Predictions of a model fitted to DFT for real and hypothetical materials:

According to ML-hybrid DFT (HSE06), ScAsS3 in R-3 has an electronic permittivity of 7.11. At the ML-hybrid DFT (HSE06) level, PtP2S7 in P21/c shows an electronic permittivity of 5.92.